Surrogate-model predictions

Calculations on the Be-Co pair (Be(i)–Co(i)) in monoclinic HfO2 with surrogate hybrid DFT (HSE06) yield a pair binding energy for (Be(i)–Co(i))[+] formed from Be(i)[0] + Co(i)[+] (energy released on pairing) of 0.61 eV.

With estimated hybrid DFT (HSE06), we obtain for the K-O pair (K(i)–O(i)) in 4H-SiC (remark: shallow levels aren't counted) a (+/-) defect level above the top of the valence band of 2.11 eV.